All values below are estimates from a machine-learned model of what the named method would give, not calculations or measurements. Some random noise has been added.

Within ML-HSE06, the defect-defect binding energy for the Na_i defect as a nearest neighbour of the In_Mg substitutional defect in MgO (Fm-3m) (remark: all defects neutral) comes to 0.4 eV.
ML-HSE06 defect binding energy (pair and separate parts all uncharged, positive means bound) for S at a site normally held by Te with Li at a site normally held by Cd as its nearest neighbour in CdTe: about 0.2 eV.
The entry for the nearest-neighbour configuration of Se at a site normally held by O and an interstitial W atom in monoclinic HfO2 records the ML-HSE06 neutral complex binding energy as about 0.2 eV.
Next is a complex of Cu substituting for Zn and Cl at an interstitial site at nearest-neighbour separation in zinc-blende ZnSe (remark: all defects neutral), where ML-HSE06 puts the pairwise binding energy at about 1.0 eV.
Next is a defect pair in bulk hexagonal BN with substitutional Sn on the B site next to Br at a site normally held by N (remark: all defects neutral), where ML-HSE06 puts the binding energy at 4.8 eV.
For the 1NN complex of interstitial B with the O_i defect in HfO2 (Pca21), the complex binding energy (sum of the two neutral formation energies minus that of the neutral pair) expected from ML-HSE06 is 5.26 eV.
Going by ML-HSE06, the defect-defect binding energy for a pair of adjacent defects in zinc-blende AlAs comprising interstitial Mn and Bi at a site normally held by As (remark: all defects neutral) should be 0.28 eV.
Within the ML-HSE06 approximation, the pair binding energy (energy of the isolated neutral defects minus that of the neutral pair) for zinc-blende GaAs with the Nb_Ga substitutional defect sitting right next to Co at a site normally held by Ga takes the value 0.5 eV.
Within ML-HSE06, the pair binding energy for Nb occupying one Ti site and a single Li interstitial on neighbouring sites in anatase TiO2 (remark: all defects neutral) comes to about 1.1 eV.
Modelling a single Bi atom replacing N immediately neighbouring substitutional Ge on the B site in cubic BN with ML-HSE06, one finds that the binding energy (neutral pair relative to its separate neutral parts, positive if bound) is -2.0 eV.
For the pair binding energy (energy of the isolated neutral defects minus that of the neutral pair) of an extra B atom between lattice sites and the Na_i defect on neighbouring sites in quartz-type GeO2, ML-HSE06 yields about 1.6 eV.
In the case of a single Pt interstitial paired with a single Ni interstitial at nearest-neighbour distance in bulk 2H-WSe2, the neutral-pair binding energy from ML-HSE06 is 0.8 eV.
Result for the nearest-neighbour pair of a single Te atom replacing S and a single Sc adatom in monolayer WS2 (remark: all defects neutral), ML-HSE06 level, binding energy: 0.8 eV.
For the complex binding energy (sum of the two neutral formation energies minus that of the neutral pair) for S occupying one O site next to a single In atom replacing Ti in tetragonal SrTiO3, the ML-HSE06 value is about 0.5 eV.
